Surrogate-model predictions

Calculations on Pm-3m MgPd(110) on Pn-3m Cu2O(110) with ML-predicted r²SCAN+rVV10 (remark: this method failed a lab check: work of separation) yield a work of interfacial separation of 2.26 J/m². Calculations on I4/mmm CaO2(001) on R-3m SmSI(0001) with ML-predicted r²SCAN+rVV10 yield a work of interfacial separation of 0.27 J/m². With ML-predicted r²SCAN+rVV10, we obtain for P42/mnm RuO2(100) on Pmmn Cu3Al(100) a work of interfacial separation of 2.6 J/m². With ML-predicted r²SCAN+rVV10, we obtain for SrPd2 (110) on top of B13C2 (01-12) a work of interfacial separation of 3 J/m². With ML-predicted r²SCAN+rVV10, we obtain for Ag3AsS4 (010) on top of PrNbO4 (22-1) a work of interfacial separation of 0.76 J/m². With ML-predicted r²SCAN+rVV10, we obtain for Cu (111) on top of SiO2 (001) [P4_12_12] (remark: this method failed a lab check: work of separation) a work of interfacial separation of 1.47 J/m². With ML-predicted r²SCAN+rVV10, we obtain for Pm-3m ScPt3(110) on F-43m AlAs(100) (remark: this method failed a lab check: work of separation) a work of interfacial separation of 3.23 J/m². Calculations on hexagonal NbN (10-11) on top of Ti5Al2C3 (0001) with ML-predicted r²SCAN+rVV10 yield a work of interfacial separation of 3.9 J/m². With ML-predicted r²SCAN+rVV10, we obtain for Fdd2 PdF4(110) on R-3m AgScO2(0001) a work of interfacial separation of 1.67 J/m². With ML-predicted r²SCAN+rVV10, we obtain for Pbam PbZrO3(001) on I-4 ZnIn2Se4(001) a work of interfacial separation of 1.18 J/m². Calculations on TaB2 (0001) on top of NiSi2 (111) with ML-predicted r²SCAN+rVV10 yield a work of interfacial separation of 3.95 J/m². With ML-predicted r²SCAN+rVV10, we obtain for P42/mnm CrO2(100) on P21/c Co2Al9(001) a work of interfacial separation of 2.86 J/m². With ML-predicted r²SCAN+rVV10, we obtain for Fm-3m Pd(110) on Fm-3m NaF(100) (remark: this method failed a lab check: work of separation) a work of interfacial separation of 0.47 J/m². With ML-predicted r²SCAN+rVV10, we obtain for LaScO3 (100) on top of Ag2SO4 (011) a work of interfacial separation of 1.42 J/m². With ML-predicted r²SCAN+rVV10, we obtain for Pd4Se (100) on top of Zr3Si (100) a work of interfacial separation of 4.92 J/m². Calculations on Nb (110) on top of LaPt2 (111) with ML-predicted r²SCAN+rVV10 yield a work of interfacial separation of 3.23 J/m². Calculations on Pt3Sn (111) on TaB (101) with ML-predicted r²SCAN+rVV10 (remark: this method has passed no lab check, and failed one on pairs that react) yield a work of separation (WoS) of 3.9 J/m². Calculations on Be (0001) on top of NiGe (101) with ML-predicted r²SCAN+rVV10 yield a work of interfacial separation of 3.13 J/m². Calculations on P63/mmc NiSb(10-10) on P21/m HfSe3(10-1) with ML-predicted r²SCAN+rVV10 (remark: this method failed a lab check: work of separation) yield a work of interfacial separation of 0.55 J/m². With ML-predicted r²SCAN+rVV10, we obtain for ZnGeN2 (100) on top of AlN (10-10) a work of interfacial separation of 4.75 J/m². With ML-predicted r²SCAN+rVV10, we obtain for ScSe (100) on top of ZrH2 (101) a work of interfacial separation of 1.03 J/m². With ML-predicted r²SCAN+rVV10, we obtain for LaPb3 (111) on top of tetragonal MoO2 (001) a work of interfacial separation of 1.41 J/m². Calculations on Co2FeAl (111) on top of NbSi2 (0001) with ML-predicted r²SCAN+rVV10 yield a work of interfacial separation of 4.36 J/m². Calculations on Al (001) on Mo2N (001) with ML-predicted r²SCAN+rVV10 (remark: this method has passed no lab check, and failed one on pairs that react) yield a work of separation (WoS) of 2.91 J/m². With ML-predicted r²SCAN+rVV10, we obtain for GeSb2Te4 (0001) on top of Te (10-10) a work of interfacial separation of 0.24 J/m². With ML-predicted r²SCAN+rVV10, we obtain for P-3m1 Ta2C(0001) on P63/mmc Zr(0001) a work of interfacial separation of 4.79 J/m². Calculations on Sr3As4 (110) on top of LaP (100) with ML-predicted r²SCAN+rVV10 yield a work of interfacial separation of 0.9 J/m². With ML-predicted r²SCAN+rVV10, we obtain for SrZnF4 (101) on top of SnSe2 (0001) a work of interfacial separation of 0.28 J/m². Calculations on SrO (100) on top of TiS3 (001) with ML-predicted r²SCAN+rVV10 yield a work of interfacial separation of 0.47 J/m². Calculations on Fm-3m Ir(111) on I4122 CdAs2(110) with ML-predicted r²SCAN+rVV10 (remark: this method failed a lab check: work of separation) yield a work of interfacial separation of 2.17 J/m². Calculations on Bi2Te2Se (0001) on top of ZnAs (010) with ML-predicted r²SCAN+rVV10 yield a work of interfacial separation of 0.31 J/m². Calculations on Ba3In2O6 (001) on top of SrCuAs (10-10) with ML-predicted r²SCAN+rVV10 yield a work of interfacial separation of 1.02 J/m².